# Properties predicted by machine learning for possibly hypothetical materials

[ML-DFT-r2SCAN] orthorhombic ThGe₂ [Cmcm, #63], pair of Ge_Th and Th_Ge antisite defects, charge: 0: antisite pair formation energy (nearby sites) = 3.2 eV
[ML-DFT-HSE06] non-crystalline Se-Ge-Ga (37 at.% Ge and 12 at.% Ga, balance Se) (remark: a learned potential made the glass): predicted bandgap energy with band tails omitted = 2.0 eV
[ML-r2SCAN+rVV10] YAgGe [P63mc], (20-23) surface: surface energy = 1.5 J m⁻²
[ML-DFT-r2SCAN] monoclinic PtSrO₂ [C2/m, #12]: bulk modulus B = 106 GPa